- KGe3P3 (space group Pmc21), (010) surface, from the bulk band edges: ML-r²SCAN ionization potential 2.89 eV
- Y₂AgSn₆ (space group Cmmm): ML-r²SCAN ωp 4.53 eV
- rhombohedral InSe(0001) covered by hexagonal NdGa₂(101̄1): ML-r2SCAN+rVV10 with HSE06 band edges (remark: this method failed a lab check; 4f levels left out) n-type SBH 0.08 eV
- Ba2YMg2AlO7 (space group Ima2): ML-r2SCAN+U predicted electronic band gap 3.83 eV
- BeInAsTe (space group P3m1): ML-r²SCAN r2SCAN high-frequency relative permittivity 9.4
- YAm₄N₅ (space group I4/m), (310) facet: ML-r²SCAN WF 2.87 eV
- junction between MgSe₀.₈₁₂₅Te₀.₁₈₇₅ and In₀.₆₈₇₅Ga₀.₃₁₂₅As₀.₅₆₂₅Sb₀.₄₃₇₅, strained to InP (001): ML-HSE06+SOC (remark: this method failed a lab check) valence band offset Ev(first layer) − Ev(second layer) -1.80 eV
- InSiTe (space group R3̄m), F(Te) center, under the most favorable growth conditions for the defect: ML-r2SCAN+rVV10 with HSE06 band edges (remark: further charges may be stable) midgap formation energy 1.20 eV
- Ra₂HgO₂Cl₂ (space group C2/m): ML-r2SCAN+rVV10 conduction-band effective mass 0.51 m0
- ZnInAl₂As₃S (space group R3m): ML-HSE predicted electronic band gap 1.68 eV
- Sn₃SiO₅ (space group C2), Ti(Sn) center: ML-r2SCAN with HSE06 band edges (remark: further charges may be stable) (1-/0) CTL above the VBM 1.94 eV
- Mg2TiWO6 (space group P31m): ML-HSE predicted electronic band gap 1.28 eV